# Properties predicted by machine learning for real and hypothetical materials

Compound & Space group & Functional & Remark & Maximum zone-center phonon frequency (no LO-TO splitting) [1/cm] \\
\hline
Bi4 O19 Os6 & I23 & ML-r2SCAN & without LO-TO splitting & 753 \\
Gd11Y5O24 & C2 & ML-r2SCAN & without LO-TO splitting & 573 \\
AgBiMo4O14 & I4 & ML-PBEsol+U & without LO-TO splitting & 979 \\
Al4 Ca3 O9 & Cmm2 & ML-r2SCAN & without LO-TO splitting & 912 \\
Bi2 Ca1 Sr2 & P-3m1 & ML-r2SCAN+rVV10 & without LO-TO splitting & 149 \\
K4SnO4 (potassium orthostannate) & P-1 & ML-r2SCAN & without LO-TO splitting & 632 \\
FeMn2F6 & P42/mnm & ML-r2SCAN+U & without LO-TO splitting & 489 \\
HgGeF6 & P42/m & ML-r2SCAN & without LO-TO splitting & 644 \\
Ge1 La2 Se5 & Pnma & ML-r2SCAN & without LO-TO splitting & 257 \\
CTi & P4/mmm & ML-r2SCAN & without LO-TO splitting & 598 \\
Fe(C3H6O)2(TaCN)2 & P-1 & ML-r2SCAN+rVV10 & without LO-TO splitting & 3174 \\
pyrochlore manganese pyroantimonate & - & ML-r2SCAN+U & without LO-TO splitting & 823 \\